1. AlₓGa₁₋ₓSb (x = 0.125)/GaSb interface, strained to AlSb (001): ML-HSE06 with spin–orbit coupling (remark: this method failed a lab check) VBO (Al₀.₁₂₅Ga₀.₈₇₅Sb relative to GaSb) -0.1 eV
2. Cd₀.₅₆₂₅Mg₀.₄₃₇₅Se₀.₇₅Te₀.₂₅/In₀.₄₃₇₅Al₀.₅₆₂₅As₀.₈₁₂₅P₀.₁₈₇₅ interface, strained to In₀.₃₇₅Al₀.₆₂₅As (001): ML-HSE06 with spin–orbit coupling (remark: this method failed a lab check) VBO (Cd₀.₅₆₂₅Mg₀.₄₃₇₅Se₀.₇₅Te₀.₂₅ relative to In₀.₄₃₇₅Al₀.₅₆₂₅As₀.₈₁₂₅P₀.₁₈₇₅) -0.3 eV